junction between CaZrₓGe₁₋ₓO₃ (x = 0.5) and NaSbO₃, (001) orientation, at the in-plane lattice constant of LSAT by an ML model of a dielectric-dependent hybrid with spin–orbit coupling (remark: this method failed a lab check) => Ev(CaZr₀.₅Ge₀.₅O₃) - Ev(NaSbO₃) 0.42 eV
monoclinic Ag₄₀TiSi₇O₃₂ in Cm by ML-r²SCAN => B0 87 GPa
trigonal YSiBO₅ in P3₁, B/Si site exchange, charge: 0 by ML-r²SCAN => total energy change on exchanging the positions of two nearby atoms 1.35 eV
monoclinic Sr₃Ca₃Cu₂₂I₆O₁₆ in P2₁ by ML-r2SCAN+U => ΔHf -1.17 eV per atom
cubic ScNiSb in F4̄3m, Au_Sb defect, at the chemical potential limit most favorable to the defect by ML-r2SCAN with HSE06 band edges (remark: further charges may be stable) => defect formation energy with EF halfway between the VBM and CBM 2.24 eV
Ba4Si8Ge15 in I-42m by ML-r²SCAN => shear modulus of elasticity 44.1 GPa
monoclinic Li₅Hf₂Si₂Au₃O₁₂ in C2/m by ML-r²SCAN => B0 109 GPa
1T-PtTe₂(0001)/monoclinic SrGa₄O₇(100) Schottky contact by ML-r2SCAN+rVV10 with HSE06 band edges (remark: this method failed a lab check) => n-type Schottky barrier 1.99 eV